CaTe3O6 (space group Cmmm, orthorhombic) by ML-DFT (r2SCAN) => net spin moment 0.00 μB per atom
Ca2LaTaN4 (space group Pmn21) by ML-DFT (r2SCAN) => maximum clamped-film piezoelectric constant e_31,f 2.6 C m⁻²
MgCo2LiO6 (space group R3, rhombohedral) by ML-r2SCAN+U => elastic modulus c11 304 GPa
trigonal Zr5Te6(11-20) deposited on face-centered cubic platinum(111) by ML-r2SCAN+rVV10 => Φ(Zr5Te6) − Φ(Pt) -1.9 eV
La4Ti3O12 (space group P-1, triclinic) by ML-GW (G0W0@r2SCAN) => estimated minimum direct band gap with spin-orbit coupling 4.9 eV
KCu3S2 (space group P-1) by ML-DFT (r2SCAN) => m_h* along c 2.5 m_0
Ba2CaCuSr2F14 (space group C2/c, monoclinic), at a temperature of 300 K by ML-r2SCAN+U => frequency ω at which the normalized cumulative κ_L reaches 90% 160 cm⁻¹
AcYAl2O6 (space group Pmn2_1, orthorhombic), hydrogen interstitial defect by ML-r2SCAN, against HSE06's band edges => distance of the deepest charge transition level from the closer band edge 2.2 eV